ML estimates for materials that may not exist (not calculations).

Crystal & Theory & Interfacial energy [J m⁻²] \\
\hline
SrSi/ZnTe(001) & ML-DFT-r2SCAN & -1.07 \\
VSb$_2$/InGaAs$_2$(001) & ML-DFT-r2SCAN & 0.72 \\
Mg$_2$Au/AlN(000$\bar{1}$) & ML-DFT-r2SCAN & 1.58 \\
LaZn5 on Ge(001) & ML-DFT-r2SCAN & 0.35 \\